Estimates for ideal, clean interfaces

crystal; theory; remark; work of separation [J/m²]
Ag3Sn(100) [Pmmn] with a dihafnium silicide (211) [I4/mcm] overlayer; estimated r2SCAN+rVV10; -; 2.47
CuRhO2(01-12) [R-3m] with a HoTl(100) [Pm-3m] overlayer; estimated r2SCAN+rVV10; this method failed a lab check: work of separation; 3.86
gold(III) oxide (110) [Fdd2] with a titanium monoboride (210) [Pnma] overlayer; estimated r2SCAN+rVV10; this method failed a lab check: work of separation; 5.86
Ti8C5(01-12) [R-3m] with a rhodium(100) [Fm-3m] overlayer; estimated r2SCAN+rVV10; -; 4.75
tellurium(10-10) [P3_121] with a rhodium(100) [Fm-3m] overlayer; estimated r2SCAN+rVV10; this method failed a lab check: work of separation; 2.79
ZrMo2(110) [Fd-3m] with a hafnium diboride (10-11) [P6/mmm] overlayer; estimated r2SCAN+rVV10; -; 4.53
praseodymium oxyselenide (01-11) [P-3m1] with a tungsten mononitride (10-10) [P-6m2] overlayer; estimated r2SCAN+rVV10; this method failed a lab check: work of separation; 0.91
zabuyelite-type lithium carbonate (001) with a strontium(001) overlayer; estimated r2SCAN+rVV10; this method failed a lab check: a work of adhesion's change between two substrates; 0.58
silver aluminum selenide (101) [I-42d] with a zinc orthostannate (001) [Imma] [spinel (100)] overlayer; estimated r2SCAN+rVV10; -; 0.99
lithiophosphate-type lithium phosphate (010) with an iron(110) overlayer; estimated r2SCAN+rVV10; this method failed a lab check: a work of adhesion's change between two substrates; 0.81
gallium nitride (110) [F-43m] with a Bi3Se4(0001) [R-3m] overlayer; estimated r2SCAN+rVV10; this method failed a lab check: work of separation; 0.38
nickel carbide (10-14) [R-3c] with an YAg(100) [Pm-3m] overlayer; estimated r2SCAN+rVV10; -; 4.08
LiPb(11-20) [R-3m] with a ScNi2(100) [Fd-3m] overlayer; estimated r2SCAN+rVV10; -; 1.92
gallium(II) sulfide (0001) [P6_3/mmc] with a scandium diboride (10-11) [P6/mmm] overlayer; estimated r2SCAN+rVV10; this method failed a lab check: work of separation; 0.53
Pmmn Cu3Sn(021) on Pnma IrSi(101); estimated r2SCAN+rVV10; -; 2.39
magnesium oxide (100) [Fm-3m] with a BaNb4O6(100) [P4/mmm] overlayer; estimated r2SCAN+rVV10; this method failed a lab check: work of separation; 2.58